Surrogate-model predictions

ML-r2SCAN+rVV10 predicts that trigonal Sm2O2S (0001) with a phase III KNO3 (11-20) overlayer has a work of separation of 0.66 J/m². ML-r2SCAN+rVV10 predicts that orthorhombic FeAl6 (111) with a tetragonal MoO2 (001) overlayer has a work of separation of 2.2 J/m².